Machine-learning estimates, not calculations

surrogate r2SCAN+rVV10 predicts that vanadium nitride (100)/lanthanum antimonide (100) has a work of separation W$_{sep}$ of 1.1 J/m^2.

surrogate r2SCAN+rVV10 gives I4/mcm W5Si3(101) on Pm-3m TbZn(110) a work of separation W$_{sep}$ of 3.4 J/m^2.

surrogate r2SCAN+rVV10 gives the CrB-structured niobium monoboride (111)/Al$_{3}$Sc(111) interface (remark: this method has passed no lab check, and failed one on pairs that react) a work of separation W$_{sep}$ of 3.3 J/m^2.

surrogate r2SCAN+rVV10 predicts that magnesium(10$\bar{1}$0)/Pt$_{2}$Ge$_{3}$(100) has a work of separation W$_{sep}$ of 2.4 J/m^2.

surrogate r2SCAN+rVV10 predicts that Pnna BiNbO4(010) on C2/c Nb2O5(100) has a work of separation W$_{sep}$ of 0.6 J/m^2.

surrogate r2SCAN+rVV10 gives zinc oxide (11$\bar{2}$0)/CaNb$_{2}$O$_{4}$(010) a work of separation W$_{sep}$ of 1.8 J/m^2.

surrogate r2SCAN+rVV10 predicts that titanium silicon carbide (0001)/lanthanum hexaboride (111) has a work of separation W$_{sep}$ of 3.9 J/m^2.

surrogate r2SCAN+rVV10 gives Pmmn Cu3Al(100) on I-42m V3S(101) a work of separation W$_{sep}$ of 3 J/m^2.

surrogate r2SCAN+rVV10 gives discandium carbide (0001)/V$_{3}$B$_{2}$(201) a work of separation W$_{sep}$ of 3.4 J/m^2.

surrogate r2SCAN+rVV10 predicts that AuZn(100)/MgAg(100) has a work of separation W$_{sep}$ of 2.6 J/m^2.

surrogate r2SCAN+rVV10 predicts that barium zinc oxysulfide (110)/lanthanum yttrium oxide (110) has a work of separation W$_{sep}$ of 1.5 J/m^2.

surrogate r2SCAN+rVV10 predicts that rhodium(111)/pentatungsten trisilicide (110) has a work of separation W$_{sep}$ of 5.1 J/m^2.

surrogate r2SCAN+rVV10 predicts that Nb$_{2}$AlC(0001)/SrHg(110) has a work of separation W$_{sep}$ of 2.3 J/m^2.

surrogate r2SCAN+rVV10 predicts that I4/mmm TiGa3(101) on P63/mmc La(0001) has a work of separation W$_{sep}$ of 2.7 J/m^2.

surrogate r2SCAN+rVV10 predicts that lanthanum antimonide (100)/nickel ditelluride (0001) has a work of separation W$_{sep}$ of 0.8 J/m^2.

surrogate r2SCAN+rVV10 gives tantalum(100)/tungsten trioxide (001) (remark: this method failed a lab check: work of separation) a work of separation W$_{sep}$ of 2.3 J/m^2.

surrogate r2SCAN+rVV10 predicts that zirconium nitride (100)/Nb$_{4}$O$_{5}$(101) has a work of separation W$_{sep}$ of 2.1 J/m^2.

surrogate r2SCAN+rVV10 gives the YB-terminated aluminium diboride-structured yttrium diboride (11$\bar{2}$1)/ruthenium aluminide (110) interface (remark: this method has passed no lab check, and failed one on pairs that react) a work of separation W$_{sep}$ of 3.9 J/m^2.

surrogate r2SCAN+rVV10 gives cobalt digermanide (201)/VIr$_{3}$(110) a work of separation W$_{sep}$ of 4.3 J/m^2.

surrogate r2SCAN+rVV10 gives tantalum phosphide (001)/manganese(II) fluoride (100) (remark: this method failed a lab check: work of separation) a work of separation W$_{sep}$ of 2.4 J/m^2.

surrogate r2SCAN+rVV10 gives platinum silicide (100)/CoSn(20$\bar{2}$1) a work of separation W$_{sep}$ of 2.5 J/m^2.

surrogate r2SCAN+rVV10 gives LaPd$_{3}$(100)/Cu$_{3}$Al(021) a work of separation W$_{sep}$ of 3.2 J/m^2.

surrogate r2SCAN+rVV10 gives Fd-3m PrMg2(111) on I-4 Ni3P(110) a work of separation W$_{sep}$ of 2.7 J/m^2.

surrogate r2SCAN+rVV10 gives P-3m1 CaMg2As2(0001) on P-3m1 Pd3P2S8(0001) a work of separation W$_{sep}$ of 0.2 J/m^2.

surrogate r2SCAN+rVV10 predicts that CaCd$_{2}$P$_{2}$(10$\bar{1}$1)/RbTmO$_{2}$(10$\bar{1}$4) has a work of separation W$_{sep}$ of 0.6 J/m^2.

surrogate r2SCAN+rVV10 predicts that gallium arsenide (110)/cubic carbon(110) has a work of separation W$_{sep}$ of 2.4 J/m^2.

surrogate r2SCAN+rVV10 predicts that Fm-3m Cu(100) on R-3m BaSiF6(10-10) (remark: this method failed a lab check: work of separation) has a work of separation W$_{sep}$ of 0.3 J/m^2.

surrogate r2SCAN+rVV10 gives V$_{3}$Sb(110)/indium borate (10$\bar{1}$1) (remark: this method failed a lab check: work of separation) a work of separation W$_{sep}$ of 2.8 J/m^2.

surrogate r2SCAN+rVV10 gives bismuth(01$\bar{1}$2)/lanthanum nitride (100) (remark: this method failed a lab check: work of separation) a work of separation W$_{sep}$ of 0.9 J/m^2.

surrogate r2SCAN+rVV10 predicts that Pnma Ni2Si(001) on Pnma Ca2Si(011) (remark: this method failed a lab check: work of separation) has a work of separation W$_{sep}$ of 2.7 J/m^2.

surrogate r2SCAN+rVV10 predicts that hexagonal cobalt(0001)/silver iodide (111)A (remark: this method failed a lab check: work of separation) has a work of separation W$_{sep}$ of 1.2 J/m^2.

surrogate r2SCAN+rVV10 predicts that BaPdS$_{2}$(010)/strontium metasilicate (11$\bar{1}$) has a work of separation W$_{sep}$ of 0.7 J/m^2.